## Ga2MgCa2P4 in #12
ML-r2SCAN meta-GGA results
estimated band gap: 0.56 eV

## NiCa2O5 in #7
ML-r²SCAN+U results
estimated band gap: 0.72 eV

## SnNb5TaMg in #10
ML-r2SCAN meta-GGA results
estimated band gap: 0.00 eV

## Sc3SrN3 in #156
ML-r2SCAN meta-GGA results
estimated band gap: 0.00 eV